According to ML-DFT-r2SCAN, a CaCdHf₂O₆(0001) slab [R-3] has an IP of 6.18 eV.
At the ML-HSE06+SOC level, the AlₓGa₁₋ₓAs (x = 0.5625)–In₀.₃₇₅Al₀.₅₆₂₅Ga₀.₀₆₂₅As heterointerface, coherently strained to (110)-oriented InP (remark: this method failed a lab check) shows a CBO (second layer relative to the first layer) of -0.05 eV.